Learned estimates of DFT results for known or invented materials:

crystal & space group & case & method & result \\
\hline
LiKCeBr6 & P-31c & - & ML-r²SCAN+rVV10 shifted to the HSE06 gap & nc(589 nm) 1.96 \\
AgTlCa3 & Pm-3m, no. 221 & - & ML-r2SCAN & universal anisotropic index 0.271 \\
Rb2NaCrO4 & P21 & - & ML-PBEsol+U & ΣI_IR 3424 km/mol \\
Al6Rh5Ru & Immm, no. 71 & - & ML-r2SCAN & elastic stiffness C12 133 GPa \\
K3La2ScSe6 & C2/m & - & ML-r²SCAN+rVV10 shifted to the HSE06 gap & index of refraction at 589 nm 2.45 \\
Pt2Ag12Fe2Sr9 & P4/mmm, no. 123 & - & ML-r2SCAN & DOS at the Fermi level 0.460 per eV per atom \\
Y5Hf4Sc5Zn2Bi4 & Cmmm & - & ML-r²SCAN+rVV10 & ρ × λ (worst axis) 61 ×10⁻¹⁶ Ω m² \\
Zn15CaSi8O32 & P1, no. 1 & - & ML-r2SCAN & mean atomic volume 12.4 Å^3/atom \\
NaClO4·2H2O & P-1, no. 2 & (100) slab & ML-r²SCAN+rVV10 & half the trace of the surface stress tensor (tensile positive) 0.14 N/m \\
Zr3Ni4As4 & I-42m & - & ML-r2SCAN & polaron mass for electrons 0.70 m₀ \\
IrNiBaO6 & P312, no. 149 & - & ML-r²SCAN+U & ab-plane effective electron mass 7.1 m₀ \\
CsC2O2 & C2/m & - & ML-HSE06 & predicted direct gap Eg^dir 4.08 eV \\